According to ML-HSE06, O-site Cl (Cl(O)) in orthorhombic SrVO2(SeO3)F in Pbca (remark: further charges may be stable) has a (+1/0) CTL above the VBM of 2.9 eV.
At the ML-r2SCAN level, a neutral O vacancy in CdSnO3 in Pnma (O-rich) shows a formation energy E_f of 4.0 eV.
According to ML-r²SCAN+rVV10, tetragonal Na2PaCl6 in P42/mnm has an E_f of -2.2 eV/atom.
According to ML-r2SCAN, a neutral Zn vacancy (VZn) in rhombohedral HoZr4Zn6Cu2 in R3 (Zn-rich conditions) has a formation energy E_f of 1.7 eV.
According to ML-r2SCAN, monoclinic Lu5Ru2O12 in C2 (300 K) has a lattice contribution to thermal conductivity in the isotopically pure limit of 9 W/m·K.
At the ML-HSE06 level, Mg-site Al (AlMg) in trigonal SrMg2Te3 in P-3m1 (remark: further charges may be stable) shows a (+1/0) CTL above the VBM of 1.5 eV.
According to ML-r²SCAN with hybrid band edges, a GaN channel with an a-Hf0.8Ga0.2O1.63N0.18 dielectric (remark: a learned potential made the glass; this method failed a lab check) has a conduction band offset (insulator relative to the semiconductor) of 1.6 eV.
According to ML-PBEsol, monoclinic Er5AlIrPd2 in C2/m has a room-temperature resistivity of 81 uOhm cm.
According to ML-r²SCAN+rVV10, Ba and Te on each other's sites in BaTe in P6422 (charge: 0) has a formation energy of a close antisite pair of 7.7 eV.
At the ML-r²SCAN+rVV10 with HSE06 band edges level, Au(111) on BeO(11−20) (wurtzite structure) shows an n-type SBH of 5.7 eV.
At the ML-r2SCAN level, orthorhombic HfVNi2 in Pmmn shows an estimated E_gap of 0.0 eV.
At the ML-HSE06 level, monoclinic Zr15Al2Ni7RuAu14 in Pm shows an estimated E_gap of 0.0 eV.